Estimates from a network trained on simulations for real and hypothetical materials (not simulated directly):

Formula & Symmetry & Theory & Result \\
\hline
Y₂Ag₃US₆ & C2/m & ML-r²SCAN shifted to the HSE06 gap & direct absorption onset at α = 1 μm⁻¹ 1.68 eV \\
triclinic LaCuGdO$_{4}$(O$_{2}$) & P1, No. 1 & ML-r²SCAN+U and HSE06 & largest effective e$_{31}$ of a substrate-clamped film 0.83 C/m2 \\